Calculated results with some random noise added

According to approximate HSE06, the Ga_Al-V_Al complex in α-Al2O3 (space group R-3c) (remark: Ga_Al–v_Al can rearrange into a lower defect) has an energy of the 0/-1 transition above the valence band top of 1.57 eV.